Crystal  Symmetry  System  Functional  Remark  (0/-) defect level above the top of the valence band [eV]
BaS3  P-421m  N on S's site  ML-DD-RSH-CAM  further charges may be stable  2.10
InAl7N8  Cm  N on Al's site  ML-r2SCAN with HSE06 band edges  further charges may be stable  2.53
Ta3SeCl7  P3m1  tantalum vacancy (V_Ta)  ML-HSE06  further charges may be stable  0.91
RbLiZnO2  I-4m2  interstitial Li  ML-HSE06  further charges may be stable  4.11